Estimates for ideal, clean interfaces

surrogate r²SCAN+rVV10 run on V3Sn(100) [Pm-3n] with a TiSe(10-10) [P63/mmc] overlayer finished: work of separation = 2.1 J/m2
surrogate r²SCAN+rVV10 run on P63/mmc TaS2(0001) on P-3m1 Cs2PtC2(10-10) (remark: this method failed a lab check: work of separation) finished: work of separation = 0.7 J/m2
surrogate r²SCAN+rVV10 run on Sr2ZnN2(001) [I4/mmm] with an Ir3Si(001) [I4/mcm] overlayer (remark: this method failed a lab check: work of separation) finished: work of separation = 2.3 J/m2
surrogate r²SCAN+rVV10 run on AlN(11−20) (wurtzite type)–Bi(0001) interface (remark: this method failed its lab check) finished: work of separation = 0.5 J/m2
surrogate r²SCAN+rVV10 run on NdCd(110) [Pm-3m] with a Sr(0001) [P63/mmc] overlayer finished: work of separation = 1.2 J/m2
surrogate r²SCAN+rVV10 run on Pd(001) on CaWO4(112) (scheelite structure) (remark: this method failed a lab check: a work of adhesion's change between two substrates) finished: work of separation = 0.9 J/m2
surrogate r²SCAN+rVV10 run on Fm-3m PtIn2(110) on Pm-3m TbHg(111) finished: work of separation = 2.2 J/m2
surrogate r²SCAN+rVV10 run on Ti-ended PbTiO3(100) (tetragonal perovskite type)–CuAu(101) interface (remark: this method failed a lab check: a work of adhesion's change between two substrates) finished: work of separation = 1 J/m2
surrogate r²SCAN+rVV10 run on Bi(01-12) [R-3m] with a NbN(100) [Fm-3m] overlayer finished: work of separation = 1 J/m2
surrogate r²SCAN+rVV10 run on RbLuO2(10-14) [R-3m] with a CaMoO4(112) [I41/a] overlayer finished: work of separation = 0.9 J/m2
surrogate r²SCAN+rVV10 run on Pna21 CdP2(100) on C2/c BiO2(100) finished: work of separation = 1.8 J/m2
surrogate r²SCAN+rVV10 run on Na2Te(110) [Fm-3m] with a TiAlN2(001) [P4/mmm] [rock salt (100)] overlayer (remark: this method failed a lab check: work of separation) finished: work of separation = 0.6 J/m2
surrogate r²SCAN+rVV10 run on Zn2V2O7(021) [C2/m] with an YPt2(110) [Fd-3m] overlayer (remark: this method failed a lab check: work of separation) finished: work of separation = 2.1 J/m2
surrogate r²SCAN+rVV10 run on TiH2(112) [I4/mmm] with a TiTc(110) [Pm-3m] overlayer finished: work of separation = 3.9 J/m2
surrogate r²SCAN+rVV10 run on LaNi2(110) [Fd-3m] with a Hf3Ge2(110) [P4/mbm] overlayer finished: work of separation = 3.6 J/m2
surrogate r²SCAN+rVV10 run on RbHoS2(0001) [R-3m] with a MoS2(0001) [P63/mmc] overlayer finished: work of separation = 0.2 J/m2
surrogate r²SCAN+rVV10 run on MgPd(110) [Pm-3m] with a Ta2Si(211) [I4/mcm] overlayer finished: work of separation = 3.1 J/m2
surrogate r²SCAN+rVV10 run on P63/mmc Ti2GaC(0001) on I4/mcm Zr2Ni(101) finished: work of separation = 3.7 J/m2
surrogate r²SCAN+rVV10 run on P63/m Nb3Te4(10-10) on F-43m ScNiSb(110) (remark: this method failed a lab check: work of separation) finished: work of separation = 1.3 J/m2
surrogate r²SCAN+rVV10 run on P-3m1 Nd2O2Se(01-11) on P4mm PbTiO3(100) finished: work of separation = 1.6 J/m2
surrogate r²SCAN+rVV10 run on IrAs3(110) [Im-3] with a CrO2(110) [P42/mnm] overlayer (remark: this method failed a lab check: work of separation) finished: work of separation = 1.5 J/m2
surrogate r²SCAN+rVV10 run on ThGe(100) [Fm-3m] with a Nb(110) [Im-3m] overlayer finished: work of separation = 3 J/m2
surrogate r²SCAN+rVV10 run on LaScO3(010) (orthorhombic perovskite type)–TiN(001) interface (remark: this method failed a lab check: a work of adhesion's change between two substrates) finished: work of separation = 1.6 J/m2
surrogate r²SCAN+rVV10 run on Cu3Al(100) [Pmmn] with a FeNi3(111) [Pm-3m] overlayer finished: work of separation = 4.3 J/m2
surrogate r²SCAN+rVV10 run on ZrTe2(0001) [P-3m1] with a Cr(100) [Im-3m] overlayer finished: work of separation = 1 J/m2
surrogate r²SCAN+rVV10 run on La(111) on CeO2(110) (fluorite structure) (remark: this method failed a lab check: a work of adhesion's change between two substrates) finished: work of separation = 2.6 J/m2
surrogate r²SCAN+rVV10 run on Pm-3m YbIn(111) on Pnma CaSc2O4(001) (remark: this method failed a lab check: work of separation) finished: work of separation = 1.3 J/m2
surrogate r²SCAN+rVV10 run on W-ended W2B(001) (CuAl2 type)–Pt(001) interface (remark: this method has passed no lab check, and failed one on pairs that react) finished: work of separation = 6.7 J/m2
surrogate r²SCAN+rVV10 run on Pbcn Mo2C(111) on Fdd2 Au2O3(010) (remark: this method failed a lab check: work of separation) finished: work of separation = 4.9 J/m2
surrogate r²SCAN+rVV10 run on PtAs2(110) [Pa-3] with a Ba3MgNb2O9(01-11) [P-3m1] overlayer finished: work of separation = 0.8 J/m2
surrogate r²SCAN+rVV10 run on SrMoO4(001) [I41/a] with a Nb3Au(100) [Pm-3n] overlayer (remark: this method failed a lab check: work of separation) finished: work of separation = 2.1 J/m2
surrogate r²SCAN+rVV10 run on ZrNi3(0001) [P63/mmc] with a Ta2Te3(20-1) [C2/m] overlayer finished: work of separation = 1.4 J/m2